# Approximate values from a learned model

Calculations on C8 Th1 Y7 in P42/mcm, no. 132 with ML-r²SCAN yield a predicted band gap of 0.00 eV. With ML-r2SCAN+rVV10, we obtain for melt-quenched amorphous Zn-Al-Sn-O (cation ratio Zn:Al:Sn = 57:36:7) (remark: a learned potential made the glass) a density of 4.69 g/cm³. With an ML model of the study of a defect (r2SCAN, against HSE06's band edges), we obtain for As incorporated on the C sublattice in C16H12FeN8 in C2/c, no. 15 (remark: further charges may be stable) a defect's formation energy in mid-gap, under the growth that favours it of 2.47 eV. Calculations on the (010) surface plane of Ag1 Hf1 O4 Sc1 in Pmc21, no. 26 (from the bulk band edges) with ML-r²SCAN yield an ionization potential of 6.27 eV. With ML-r²SCAN, we obtain for Al6 Cu2 Fe1 Mg1 Mn2 in P-3m1, no. 164 a plasma frequency of 2.98 eV. With ML-r²SCAN, we obtain for Mg in Cu at 600 K a free energy of segregation to grain boundaries of -0.46 eV. With ML-r2SCAN+rVV10, we obtain for cubic ScAs(100) deposited on orthorhombic Ag3Sn(100) (remark: this method failed a lab check) a work of separation of 1.13 J/m². Calculations on a Pd3Tc/a-HfO2 gate stack with ML-r²SCAN (remark: a learned potential made the glass; this method failed a lab check) yield an effective work function of 4.61 eV. With ML-r2SCAN, quasi-harmonic to first order, we obtain for Cu2 O5 Sn1 in I4mm, no. 107 a mean linear thermal expansion at 300 K by r2SCAN of 6.1 10⁻⁶/K. Calculations on Nb(110)/1L TiS3 with ML-r2SCAN+rVV10 with HSE06 band edges (remark: this method failed a lab check) yield an electron barrier of -0.07 eV. Calculations on Gd1 Na1 Rb1 S4 Sc1 in P21/c, no. 14 with ML-HSE yield a predicted band gap of 2.98 eV. Calculations on the (010) surface of ZrB3 in C2/m with ML-r²SCAN yield a surface energy of 2.88 J/m². Calculations on VS2/1L HfSe2 with ML-r2SCAN+rVV10 yield a unrelaxed work of separation of 0.27 J/m². With ML-r²SCAN, we obtain for Li1 P1 Rb2 S4 in P21/m, no. 11 a bulk modulus of 19.4 GPa. With ML-r²SCAN, we obtain for amorphous Mo44B56 (remark: a learned potential made the glass; the modulus is about 15% above a fully relaxed glass's) a Young's modulus of 284 GPa. With ML-r²SCAN, we obtain for the (10-17) surface plane of B1 Cr1 Ti1 in R-3m, no. 166 a work function of 4.16 eV. Calculations on the (001) surface plane of Pt8 Ta1 in I4/mmm, no. 139 with ML-r²SCAN yield a surface energy of 1.96 J/m². With ML-HSE06 with spin–orbit coupling, we obtain for the InAs0.4375P0.5625–MgS0.1875Se0.8125 heterointerface on InP(001) (remark: this method failed a lab check) an electron barrier from the first layer into the second of 0.99 eV. Calculations on the amorphous SiO2/HfO2 interface modified by an oxide layer of 75 at.% La and 25 at.% Gd on a cation basis with ML-r²SCAN (remark: a learned potential made the glass; this method failed a lab check; the HfO2 is largely crystalline) yield a threshold shift of -0.608 V. With ML-r2SCAN+U, we obtain for the (100) surface plane of Cs4 Fe3 O11 Sb3 in I4122, no. 98 (from the bulk band edges) an ionization potential of 4.34 eV. With ML-r²SCAN, we obtain for WTa on amorphous SiO2 (remark: a learned potential made the glass) a unrelaxed work of separation of 2.37 J/m². Calculations on Fm-3m NaCl(100) on Cmc21 Bi2GeO5(110), fit 2 with ML-r2SCAN+rVV10 with HSE06 band edges yield a valence offset (film less substrate) of -0.82 eV. Calculations on Hf2Te11 in C2/m with ML-r²SCAN yield an energy of formation of -0.44 eV per atom. With ML-r²SCAN, we obtain for Ca2 O12 Se1 Sr2 Te3 in P-1, no. 2 a shear modulus of 25.3 GPa.